Surrogate-model predictions

zinc-blende ZnS, Zn-site Zr with an adjacent Zn vacancy in charge state 0
functional: ML-r2SCAN
migration barrier: 1.56 eV

Ir (Fm-3m), interstitial He diffusion, fcc
functional: ML-estimated r2SCAN
activation energy for migration: 0.39 eV

TiO2 (I41/amd), Pt_int(0), anatase
functional: surrogate r2SCAN
migration barrier: 1.26 eV

quartz-type GeO2, B interstitial [-1]
functional: ML-estimated r2SCAN
activation energy for migration: 2.21 eV

Si, Zr on Si moving with a neighbouring V_Si carrying total charge +1, diamond-cubic
functional: surrogate r2SCAN
diffusion barrier: 1.95 eV

In2O3, interstitial Ni atoms in the 0 charge state, bixbyite
functional: estimated r2SCAN
migration barrier: 1.03 eV

TaN, N-site Cd with an adjacent N vacancy, WC-type
functional: estimated r2SCAN
rate-limiting migration barrier: 4.26 eV

zinc-blende InP, vacancy-mediated Mo_In (V_In partner) [0]
functional: estimated r2SCAN
energy barrier for diffusion (excluding formation): 1.95 eV